Machine-learning estimates, not calculations

cubic Nb(110)/cubic Pd₃Sn(100) by surrogate r2SCAN+rVV10 → work per unit area to separate the interface into two free surfaces 4.77 J m⁻²
P63/mmc CuS(0001) on P63/mmc La(0001) by surrogate r2SCAN+rVV10 → work per unit area to separate the interface into two free surfaces 4.36 J m⁻²
Fd-3m ZnAl2O4(110) on Cmcm Sr2Ta2O7(010) by surrogate r2SCAN+rVV10 → work per unit area to separate the interface into two free surfaces 1.16 J m⁻²
Cmcm CrB(111) on P6/mmm FeSn(10-10) by surrogate r2SCAN+rVV10 → work per unit area to separate the interface into two free surfaces 2.78 J m⁻²
hexagonal ZnO(112̄0)/monoclinic AlGa₃N₄(010) [wurtzite (11-20)] by surrogate r2SCAN+rVV10 → work per unit area to separate the interface into two free surfaces 3.73 J m⁻²
hexagonal NiSb(101̄0)/tetragonal CoSn₂(101) by surrogate r2SCAN+rVV10 → work per unit area to separate the interface into two free surfaces 1.28 J m⁻²
hexagonal YSi₂(101̄1)/hexagonal Hf(0001) by surrogate r2SCAN+rVV10 → work per unit area to separate the interface into two free surfaces 3.27 J m⁻²
Fm-3m LaSb(100) on P-62m TaN(10-11) by surrogate r2SCAN+rVV10 → work per unit area to separate the interface into two free surfaces 1.85 J m⁻²
cubic HoMg(100)/cubic Li(100) by surrogate r2SCAN+rVV10 → work per unit area to separate the interface into two free surfaces 1.32 J m⁻²
tetragonal Nb₃B₂(100)/cubic Rh₂P(110) by surrogate r2SCAN+rVV10 → work per unit area to separate the interface into two free surfaces 4.1 J m⁻²
tetragonal SnO₂(110)/cubic PbTiO₃(110) by surrogate r2SCAN+rVV10 → work per unit area to separate the interface into two free surfaces 1.4 J m⁻²
orthorhombic ZrPtGe(001)/hexagonal Pt₂Si₃(0001) by surrogate r2SCAN+rVV10 → work per unit area to separate the interface into two free surfaces 3.3 J m⁻²
F-43m NiMnSb(110) on Pm-3m CoAl(110) by surrogate r2SCAN+rVV10 → work per unit area to separate the interface into two free surfaces 3.64 J m⁻²
hexagonal ZrTe(112̄0)/hexagonal Pt₂Si₃(0001) by surrogate r2SCAN+rVV10 → work per unit area to separate the interface into two free surfaces 1.96 J m⁻²
cubic SrPd₂(110)/orthorhombic BaSiN₂(010) by surrogate r2SCAN+rVV10 (remark: this method failed a lab check: work of separation) → work per unit area to separate the interface into two free surfaces 1.34 J m⁻²
hexagonal RhTe(101̄1)/orthorhombic Ag₃AsS₄(010) by surrogate r2SCAN+rVV10 (remark: this method failed a lab check: work of separation) → work per unit area to separate the interface into two free surfaces 1.28 J m⁻²
Al3Sc(111) on C(111) (diamond structure) by surrogate r2SCAN+rVV10 (remark: this method failed its lab check) → reversible work per unit area to separate the interface into two free surfaces 1.24 J m⁻²
orthorhombic Mo₂C(101)/tetragonal TiAlN₂(001) [rock salt (100)] by surrogate r2SCAN+rVV10 → work per unit area to separate the interface into two free surfaces 4.04 J m⁻²
hexagonal Hf₅Si₃(0001)/hexagonal RhTe(101̄1) by surrogate r2SCAN+rVV10 → work per unit area to separate the interface into two free surfaces 3.92 J m⁻²
Pnma PdSi(011) on P6/mmm TaB2(10-12) by surrogate r2SCAN+rVV10 → work per unit area to separate the interface into two free surfaces 3 J m⁻²
cubic PaN(100)/tetragonal NbRu(101) by surrogate r2SCAN+rVV10 → work per unit area to separate the interface into two free surfaces 3.28 J m⁻²
R-3m Ti5Al2C3(0001) on I4/mcm TlInSe2(100) by surrogate r2SCAN+rVV10 (remark: this method failed a lab check: work of separation) → work per unit area to separate the interface into two free surfaces 2.32 J m⁻²
Cmce Ga(111) on P-6m2 NbN(10-12) by surrogate r2SCAN+rVV10 → work per unit area to separate the interface into two free surfaces 3.32 J m⁻²
cubic VRh₃(110)/cubic TbMg(110) by surrogate r2SCAN+rVV10 → work per unit area to separate the interface into two free surfaces 4.22 J m⁻²
cubic PaN(111)/hexagonal Re(0001) by surrogate r2SCAN+rVV10 → work per unit area to separate the interface into two free surfaces 4.81 J m⁻²
cubic Ta(110)/monoclinic TiO(201̄) by surrogate r2SCAN+rVV10 → work per unit area to separate the interface into two free surfaces 3.09 J m⁻²
Pm-3m TiTc(111) on Pm-3m NiAl(110) by surrogate r2SCAN+rVV10 → work per unit area to separate the interface into two free surfaces 3.63 J m⁻²
Ti(0001) on Sc-ended ScB2(0001) (aluminium diboride structure) by surrogate r2SCAN+rVV10 (remark: this method has passed no lab check, and failed one on pairs that react) → reversible work per unit area to separate the interface into two free surfaces 3.37 J m⁻²
orthorhombic Pd₇Se₄(010)/tetragonal NbAs(103) by surrogate r2SCAN+rVV10 → work per unit area to separate the interface into two free surfaces 1.93 J m⁻²
cubic NbRuSb(110)/cubic BaZrO₃(110) by surrogate r2SCAN+rVV10 → work per unit area to separate the interface into two free surfaces 2.14 J m⁻²
cubic Cu(110)/cubic Pd₃Sn(110) by surrogate r2SCAN+rVV10 → work per unit area to separate the interface into two free surfaces 3.18 J m⁻²
tetragonal MnF₂(110)/trigonal MgAl₂C₂(101̄1) by surrogate r2SCAN+rVV10 → work per unit area to separate the interface into two free surfaces 0.97 J m⁻²